Estimated by a model fitted to DFT

[ML-r²SCAN+rVV10] LiNbO3 (11-20) [R3c] deposited on LuVO4 (110) [I4_1/amd]: ideal work of separation (W_sep) = 1.63 J m⁻²
[ML-r²SCAN+rVV10] La2BiO2 (103) [I4/mmm] deposited on PrCd (110) [Pm-3m]: ideal work of separation (W_sep) = 1.35 J m⁻²
[ML-r²SCAN+rVV10] Ir2Si (001) [Pnma] deposited on TaP (001) [I4_1md]: ideal work of separation (W_sep) = 5.03 J m⁻²
[ML-r²SCAN+rVV10] Fm-3m Ag(110) on Pnma CaSnO3(001) (remark: this method failed a lab check: work of separation): ideal work of separation (W_sep) = 1.1 J m⁻²
[ML-r²SCAN+rVV10] BN (0001) [P6_3/mmc] deposited on HfZrO4 (102) [P2_1] [ferroelectric hafnia (210)]: ideal work of separation (W_sep) = 0.39 J m⁻²
[ML-r²SCAN+rVV10] Au (100) [Fm-3m] deposited on Sr2Nb5O9 (001) [P4/mmm]: ideal work of separation (W_sep) = 1.72 J m⁻²
[ML-r²SCAN+rVV10] P63/mmc Ta2GaC(0001) on I4/mmm Th2N2Te(103) (remark: this method failed a lab check: work of separation): ideal work of separation (W_sep) = 2.35 J m⁻²
[ML-r²SCAN+rVV10] Hf5Si3 (10-10) [P6_3/mcm] deposited on YSi2 (10-11) [P6/mmm]: ideal work of separation (W_sep) = 2.93 J m⁻²
[ML-r²SCAN+rVV10] ScPt3 (100) [Pm-3m] deposited on NdScO3 (101) [Pnma] (remark: this method failed a lab check: work of separation): ideal work of separation (W_sep) = 2.27 J m⁻²
[ML-r²SCAN+rVV10] Al (111) [Fm-3m] deposited on BaAg2 (011) [Imma]: ideal work of separation (W_sep) = 1.33 J m⁻²
[ML-r²SCAN+rVV10] WO3 (001) [P4/nmm] deposited on TmOI (001) [P4/nmm]: ideal work of separation (W_sep) = 0.2 J m⁻²
[ML-r²SCAN+rVV10] TaO2 (101) [P4_2/mnm] deposited on Pt (111) [Fm-3m]: ideal work of separation (W_sep) = 4.15 J m⁻²
[ML-r²SCAN+rVV10] TiW (111) [Fd-3m] [bcc (111)] deposited on AuSn4 (001) [Ccce]: ideal work of separation (W_sep) = 3.24 J m⁻²
[ML-r²SCAN+rVV10] Ir4Si5 (001) [P2_1/m] deposited on LaPd3 (110) [Pm-3m]: ideal work of separation (W_sep) = 3.74 J m⁻²
[ML-r²SCAN+rVV10] CuAl2 (110) [I4/mcm] deposited on Cu2GeTe3 (010) [Imm2]: ideal work of separation (W_sep) = 1.05 J m⁻²
[ML-r²SCAN+rVV10] Fm-3m PaN(111) on Pmn21 WTe2(001): ideal work of separation (W_sep) = 1.98 J m⁻²
[ML-r²SCAN+rVV10] Fm-3m Pt(111) on P-43m Cu3TaSe4(110) (remark: this method failed a lab check: work of separation): ideal work of separation (W_sep) = 1.34 J m⁻²
[ML-r²SCAN+rVV10] CoSi2 (111) [Fm-3m] deposited on HoS (100) [Fm-3m]: ideal work of separation (W_sep) = 1.7 J m⁻²
[ML-r²SCAN+rVV10] Mo2C (111) [Pbcn] deposited on AlF3 (10-14) [R-3c] (remark: this method failed a lab check: work of separation): ideal work of separation (W_sep) = 0.87 J m⁻²
[ML-r²SCAN+rVV10] Pm-3m YbIn(111) on P312 SrGeTeO6(0001) (remark: this method failed a lab check: work of separation): ideal work of separation (W_sep) = 1.97 J m⁻²
[ML-r²SCAN+rVV10] Pm-3m Sc3InN(110) on P-4m2 InGaSb2(100) [zincblende (110)] (remark: this method failed a lab check: work of separation): ideal work of separation (W_sep) = 2.11 J m⁻²
[ML-r²SCAN+rVV10] YSi2 (001) [I4_1/amd] deposited on RhTe (10-10) [P6_3/mmc]: ideal work of separation (W_sep) = 1.75 J m⁻²
[ML-r²SCAN+rVV10] SrHg (110) [Pm-3m] deposited on La2O3 (110) [Ia-3] (remark: this method failed a lab check: work of separation): ideal work of separation (W_sep) = 1.18 J m⁻²
[ML-r²SCAN+rVV10] F-43m NiMnSb(111) on P6/mmm LaZn5(10-10): ideal work of separation (W_sep) = 2.74 J m⁻²
[ML-r²SCAN+rVV10] Ti2O (0001) [P-3m1] deposited on NbAs (001) [I4_1md]: ideal work of separation (W_sep) = 4.7 J m⁻²
[ML-r²SCAN+rVV10] CdSnAs2 (101) [I-42d] deposited on Bi2MgO6 (101) [P4_2/mnm]: ideal work of separation (W_sep) = 1.82 J m⁻²
[ML-r²SCAN+rVV10] Pm-3m CsCl(100) on I4/mmm Ba2ZrO4(001): ideal work of separation (W_sep) = 0.36 J m⁻²
[ML-r²SCAN+rVV10] PrMg (110) [Pm-3m] deposited on Ru4Si3 (001) [Pnma]: ideal work of separation (W_sep) = 3.3 J m⁻²
[ML-r²SCAN+rVV10] Mo3Si (110) [Pm-3n] deposited on InAs (110) [F-43m] (remark: this method failed a lab check: work of separation): ideal work of separation (W_sep) = 3.05 J m⁻²
[ML-r²SCAN+rVV10] Pm-3m HoRh(110) on Pm-3m Ni3Ge(111): ideal work of separation (W_sep) = 3.18 J m⁻²
[ML-r²SCAN+rVV10] Co (10-10) [P6_3/mmc] deposited on ErSb (100) [Fm-3m]: ideal work of separation (W_sep) = 2.31 J m⁻²
[ML-r²SCAN+rVV10] Be (0001) [P6_3/mmc] deposited on TaNi3 (100) [Pmmn]: ideal work of separation (W_sep) = 4.4 J m⁻²